# Properties predicted by machine learning for possibly hypothetical materials

MgSmMnO3Cl (P4/nmm), at 300 K
functional: ML-DFT-r2SCAN
κ_lat without phonon-isotope scattering: 4.1 W m⁻¹ K⁻¹

GaCd2AgSe4 (I-42m), temperature: 300
functional: ML-r2SCAN+rVV10
average lattice thermal conductivity κ_L at 300 K without isotope scattering (Boltzmann transport equation, r2SCAN): 1.40 W m⁻¹ K⁻¹

CoAl3O6 (Pc), temperature: 300
functional: ML-r2SCAN+rVV10
average lattice thermal conductivity κ_L at 300 K without isotope scattering (Boltzmann transport equation, r2SCAN): 29.7 W m⁻¹ K⁻¹

NaLaCe2C4O12 (Pmc21), at 300 K
functional: ML-r2SCAN+U
κ_lat without phonon-isotope scattering: 1.58 W m⁻¹ K⁻¹